ML estimates for possibly hypothetical materials (not first-principles results)

Q: What does ML-DFT (r2SCAN) give for C₈H₁₂P₂Se₄ (#62)?
A: The r2SCAN gap without SOC is 2.74 eV.